# Neural-network predictions for materials that may not exist

According to ML-r²SCAN, Ti3CrN4 in Pm-3m has a cohesive energy with spin-orbit coupling of 6.21 eV/atom. At the ML-r²SCAN level, ScPt5Al2 in I4/mmm shows a cohesive energy with spin-orbit coupling of 5.71 eV/atom.